| compound | space group | theory | predicted band gap [eV] |
|---|---|---|---|
| Ru4TaCu15S20 | P-42m, no. 111 | ML-HSE06 | 0.0 |
| Mn4N3 | P4/mmm, no. 123 | ML-HSE06 | 0.0 |
| BaSrZn2Sb2F14 | P21/c | ML-HSE06 | 5.9 |
| GdMnO4 | I41/amd | ML-HSE06 | 3.0 |